Estimates for ideal, clean interfaces

Calculations on a film of cubic ScPt(110) on antifluorite Mg$_{2}$Si(110) with ML-estimated r2SCAN+rVV10 (remark: this method failed a lab check: work of separation) yield a work of separation of 2.34 J/m².

Calculations on a film of L21 Co$_{2}$MnAl(100) on tetragonal TiAl(110) with ML-estimated r2SCAN+rVV10 yield a work of separation of 4.9 J/m².

Calculations on the Au(001)–VSi$_{2}$(0001) (C40 type) interface with ML-estimated r2SCAN+rVV10 (remark: this method has passed no lab check, and failed one on pairs that react) yield a work of separation of 2.62 J/m².

With ML-estimated r2SCAN+rVV10, we obtain for C2/c SrSiO3(10-1) on P3121 BiPO4(10-10) a work of separation of 1.27 J/m².

Calculations on a film of tetragonal CoSn$_{2}$(110) on hexagonal Sr(10$\bar{1}$1) with ML-estimated r2SCAN+rVV10 yield a work of separation of 1.95 J/m².

With ML-estimated r2SCAN+rVV10, we obtain for P-4m2 InGaSb2(112) [zincblende (110)] on Pnnm CaCl2(110) a work of separation of 0.24 J/m².

With ML-estimated r2SCAN+rVV10, we obtain for a film of anti-ThCr2Si2-type La$_{2}$BiO$_{2}$(103) on cubic CuI(110) (remark: this method failed a lab check: work of separation) a work of separation of 0.57 J/m².

Calculations on Fd-3m Si(100) on F-43m AlAs(110) with ML-estimated r2SCAN+rVV10 yield a work of separation of 1.57 J/m².

Calculations on a film of cubic CoSi(110) on cubic KCl(100) with ML-estimated r2SCAN+rVV10 (remark: this method failed a lab check: work of separation) yield a work of separation of 0.32 J/m².

Calculations on a film of tetragonal Rb$_{2}$HgO$_{2}$(101) on orthorhombic V$_{2}$MoO$_{8}$(010) with ML-estimated r2SCAN+rVV10 yield a work of separation of 0.46 J/m².

With ML-estimated r2SCAN+rVV10, we obtain for a film of orthorhombic Cr$_{3}$C$_{2}$(001) on tetragonal NbP(103) a work of separation of 3.79 J/m².

Calculations on La(111) on SiC(110) (zinc blende structure) with ML-estimated r2SCAN+rVV10 (remark: this method failed its lab check) yield a work of separation of 2.95 J/m².

With ML-estimated r2SCAN+rVV10, we obtain for a film of cubic Mo$_{3}$Ge(111) on cubic K$_{2}$SnCl$_{6}$(111) (remark: this method failed a lab check: work of separation) a work of separation of 1.79 J/m².

With ML-estimated r2SCAN+rVV10, we obtain for a film of cubic TbHg(110) on cubic Si(110) (remark: this method failed a lab check: work of separation) a work of separation of 2.62 J/m².

With ML-estimated r2SCAN+rVV10, we obtain for a film of cubic LaPb$_{3}$(100) on rhombohedral MnTiO$_{3}$(10$\bar{1}$4) (remark: this method failed a lab check: work of separation) a work of separation of 1.41 J/m².

With ML-estimated r2SCAN+rVV10, we obtain for a film of rutile RuO$_{2}$(110) on cubic TiW(100) [bcc (100)] a work of separation of 6.27 J/m².